Estimates, from a fitted model

ML-estimated total thermal conductivity [W/(m K)]
Sr2I2Cl4O13, 1.04
BaZrS$_{2.98}$Se$_{0.02}$, 1.42
Cs$_2$GeHg$_6$S$_7$Te, 0.274
SnMgAs$_2$, 5.6
Pb2SnO4 [I41/acd], 1.82
CaCuN, 5.9
Ge0.2Pb0.8S, 0.62
Cu$_7$P$_3$S$_{11}$, 2.24
MgGe$_{0.08}$C$_{0.92}$O$_3$ [R$\bar{3}$c, no. 167], 6.3
Tm$_2$HoSb$_3$, 12.5
VCoO$_2$, 7.0
Al$_5$Fe$_3$O$_{12}$, 9.1
Ba0.05Ca4.95P8, 3.09
AuGaY, 15.3
Al$_{0.5}$Sc$_{0.5}$N [P6$_3$mc, no. 186], 18.7
Bi$_{0.1}$As$_{0.9}$In, 5.9
Fe$_2$Cu$_2$Ba$_3$O$_5$Se$_2$, 2.63
SrSiZn$_3$P$_4$, 2.24
Cu$_{0.14}$Hg$_{0.86}$Al$_2$Se$_4$, 1.16
SbIrF$_7$, 1.99
Cl$_4$Sn, 1.25
Ag$_3$SiP$_7$, 1.60
Tm$_6$TbSbS$_2$O$_{10}$, 1.69
Er2SiGe2O9, 3.68
AgNdS$_2$ [Fm$\bar{3}$m, no. 225], 1.05
Al$_{1.63}$Fe$_{0.37}$O$_3$, 9.3
InAl$_4$Ge$_4$HO$_{16}$, 3.49
FeAl$_2$, 9.2
P$_2$PtS$_7$, 5.9
Bi$_2$Cs$_3$I$_6$Br$_3$, 0.201
Ta0.8Sb0.2I5 [P-1], 0.61
TiTeSe$_6$Ag$_2$ [R3, no. 146], 0.449